Machine-learning estimates for materials that may not exist (not first-principles results):

Calculations on a (111)-oriented SrNi3Sb2As surface (P4_2/mmc) with ML-DFT (r2SCAN) yield a γ_surf of 0.68 J/m2. Calculations on a (20-21)-oriented CrPdGe surface (P-62m) with ML-DFT (r2SCAN) yield a γ_surf of 1.34 J/m2.